These calculated values have been blurred a little, so none is exact

| Formula | Space group | Case | Theory | Result |
|---|---|---|---|---|
| monoclinic HfO$_2$ | P2$_1$/c | $\mathrm{F_{O}}$-$\mathrm{Va_{O}}$ associate | approximate HSE06 | binding energy E$_b$ (E$_F$ = E$_v$ + E$_g$/2, positive = bound) -0.19 eV |
| beta-Ga$_2$O$_3$ | C2/m | $\mathrm{Al_{Ga}}$-$\mathrm{Li_{Ga}}$ associate | approximate HSE06 | E$_{CBM}$ - E(-/0) 3.29 eV |
| SiC | P6$_3$mc | Cu hopping between interstitial positions, 4H, +1 charge state | approximate r²SCAN | 3D migration energy barrier E$_m$ 1.73 eV |
| w-AlN | - | $\mathrm{B_{Al}}$-$\mathrm{Sc_{Al}}$ associate | approximate HSE06 | binding energy E$_b$ ($\mathrm{B_{Al}}^{•}$ + $\mathrm{Sc_{Al}}^{×}$ -> ($\mathrm{B_{Al}}$–$\mathrm{Sc_{Al}}$)$^{•}$, positive = bound) 0.4 eV |
| α-Al2O3 | R-3c | Zn on Al's site next to a vacancy of O | approximate HSE06 | binding energy E$_b$ (n-type limit, E$_F$ = E$_c$, positive = bound) 0.66 eV |
| wurtzite GaN | P63mc | O on N's site next to Sn on Ga's site | approximate HSE06 | binding energy E$_b$ ($\mathrm{O_{N}}^{•}$ + $\mathrm{Sn_{Ga}}^{•}$ -> ($\mathrm{O_{N}}$–$\mathrm{Sn_{Ga}}$)$^{••}$, positive = bound) -0.65 eV |
| baddeleyite (ZrO$_2$) | - | $\mathrm{Sr_{Zr}}$-$\mathrm{Va_{O}}$ associate | approximate HSE06 | E(2-/-) - E$_{VBM}$ 4.67 eV |